Surrogate-model predictions

VB2(10-11) on TaSi2(10-11) by ML-r2SCAN+rVV10 => work of separation 3.01 J/m²
NbIr(110) on TaN(11-20) (P-62m) by ML-r2SCAN+rVV10 => work of separation 3.88 J/m²
CoSi2(111) on Hf5Te4(110) by ML-r2SCAN+rVV10 => work of separation 1.49 J/m²
Pt(100) on PtS(101) by ML-r2SCAN+rVV10 (remark: this method failed a lab check: work of separation) => work of separation 2.48 J/m²
I41/amd Sn(110) on I4/mmm Hf3Te2(001) by ML-r2SCAN+rVV10 => work of separation 0.41 J/m²
Ti3B4(001) on RbLaO2(0001) by ML-r2SCAN+rVV10 (remark: this method failed a lab check: work of separation) => work of separation 0.26 J/m²
Pm-3m FeCo(110) on Pbcn CaB2O4(001) by ML-r2SCAN+rVV10 (remark: this method failed a lab check: work of separation) => work of separation 0.8 J/m²
Li(110) on K2HgO2(110) by ML-r2SCAN+rVV10 (remark: this method failed a lab check: work of separation) => work of separation 2.24 J/m²